Surrogate-model predictions

compound, symmetry, system, method, remark, result
rhombohedral lanthanum aluminate, "R-3c, No. 167", nearest-neighbor Fe_i–Ni_i pair, ML-predicted HSE, -, binding energy (positive if they attract) (Fermi level at the valence band's top) -2.11 eV
Ge (germanium), -, "Cl_i diffusion, -1 charge state", surrogate HSE, -, migration barrier 1.24 eV
4H-silicon carbide, "P63mc, No. 186", nearest-neighbor Ga_C–F_i pair, ML-estimated HSE, -, binding energy (positive if they attract) (Fermi level at the valence band's top) 1.27 eV
GaN (gallium nitride), -, nearest-neighbor B_Ga–Ni_i pair, ML-estimated HSE, -, binding energy (positive if they attract) (B_Ga(0) + Ni_i(+2) → B_Ga–Ni_i(+2)) 1.03 eV
GaAs (gallium arsenide), -, nearest-neighbor Cu_Ga–Zr_Ga pair, ML-predicted HSE, -, binding energy (positive if they attract) (between neutral defects) 1.54 eV
zinc blende Si0.5Ge0.5, -, "nearest-neighbor P_Ge–Fe_i pair, chemically ordered alloy", ML-predicted HSE, shallow levels aren't counted, transition level above valence band (+1/0) 1.1 eV
corundum (alumina), -, nearest-neighbor S_O–Sn_Al pair, ML-estimated HSE, shallow levels aren't counted, transition level above valence band (+3/+1) 1.11 eV
monoclinic zirconia, "P21/c, No. 14", nearest-neighbor Ag_Zr–Cd_Zr pair, ML-estimated HSE, -, binding energy (positive if they attract) (Ag_Zr(-1) + Cd_Zr(-1) → Ag_Zr–Cd_Zr(-2)) 0.68 eV
monoclinic hafnium oxide, "P21/c, No. 14", nearest-neighbor Ba_Hf–Li_Hf pair, ML-predicted HSE, -, binding energy (positive if they attract) (Fermi level at mid-gap) -0.52 eV
ZnTe, F-43m, "Si migration by the vacancy mechanism, zinc-blende, on Te's site, paired with a vacancy of Te, charge +2", estimated r²SCAN, -, migration barrier 1.32 eV
AlN (aluminum nitride), -, nearest-neighbor Nb_Al–V_N pair, ML-predicted HSE, -, binding energy (positive if they attract) (Nb_Al(+1) + v_N(+1) → Nb_Al–v_N(+2)) 0.39 eV
ordered Hf0.5Zr0.5O2, "Pc, No. 7", "nearest-neighbor Li_Hf–V_Hf pair, chemically ordered alloy", ML-predicted HSE, -, binding energy (positive if they attract) (Li_Hf(-3) + v_Hf(0) → Li_Hf–v_Hf(-3)) 1.1 eV
ZnO, P63mc, "Nb migration by the vacancy mechanism, wurtzite, on Zn's site, paired with a vacancy of Zn, charge +1", surrogate r²SCAN, -, migration barrier 1.72 eV
rhombohedral yttrium oxyfluoride, -, "Au_i diffusion, +1 charge state", surrogate r²SCAN, -, migration barrier 1.32 eV
cubic indium oxide, -, nearest-neighbor Mo_In–K_i pair, ML-estimated HSE, shallow levels aren't counted, transition level above valence band (+3/+2) 1.97 eV
h-boron nitride, "P63/mmc, No. 194", nearest-neighbor Sr_B–V_N pair, ML-HSE, shallow levels aren't counted, transition level above valence band (+2/+1) 0.12 eV
C, Fd-3m, Al on C's site next to interstitial Mn, ML-estimated HSE, -, binding energy (positive if they attract) (Al_C(-1) + Mn_i(+1) → Al_C–Mn_i(0)) 2 eV
Si, Fd-3m, "C migration by the vacancy mechanism, diamond-cubic, on Si's site, paired with a vacancy of Si, charge +1", ML-r²SCAN, -, migration barrier 2.68 eV
ZnSe (zinc selenide), -, "Sn_i diffusion, +2 charge state", ML-HSE, -, migration barrier 1 eV
β-gallium oxide, -, "Ge_i diffusion, neutral", surrogate r²SCAN, -, migration barrier 0.51 eV
Sc2O3, Ia-3, "Fe migration by the vacancy mechanism, bixbyite, on Sc's site, paired with a vacancy of Sc, charge -3", ML-predicted r²SCAN, -, migration barrier 2.2 eV
InGaZnO4 (IGZO), "P2/m, No. 10", "nearest-neighbor W_Zn–Zr_In pair, chemically ordered alloy", ML-predicted HSE, -, binding energy (positive if they attract) (Fermi level at the conduction band's bottom) -0.16 eV
alpha-calcium fluoride, -, nearest-neighbor Cl_F–Ta_Ca pair, estimated HSE, -, binding energy (positive if they attract) (Cl_F(0) + Ta_Ca(+3) → Cl_F–Ta_Ca(+3)) 0.86 eV
α-quartz silica, "P3221, No. 154", Si vacancy complexed with vanadium at an interstitial site, ML-estimated HSE, shallow levels aren't counted, transition level above valence band (+1/0) 3.95 eV
CdTe (cadmium telluride), -, nearest-neighbor Ag_Cd–Ti_Cd pair, surrogate HSE, shallow levels aren't counted, transition level above valence band (+1/0) 1.08 eV
hafnon (hafnium silicate), -, nearest-neighbor B_Si–Lu_Hf pair, surrogate HSE, -, binding energy (positive if they attract) (B_Si(+1) + Lu_Hf(0) → B_Si–Lu_Hf(+1)) 0.88 eV
Y2O3, Ia-3, "Cl migration by the vacancy mechanism, bixbyite, on O's site, paired with a vacancy of O, charge +3", surrogate r²SCAN, -, migration barrier 1.71 eV